# ML estimates

Crystal & Symmetry & Case & Method & Result \\
\hline
cubic Ni$_{2}$Ga$_{3}$Ge & Fd$\bar{3}$m & (111) face & an ML model of the study of adsorption in HSE06 (starting from r2SCAN's structures) & hybrid-DFT (HSE06) adsorption energy for *O 0.56 eV \\
trigonal ScMgAu$_{2}$Al$_{2}$ & P$\bar{3}$m1 & - & ML-r2SCAN meta-GGA & predicted band gap E$_{g}$ 0.00 eV \\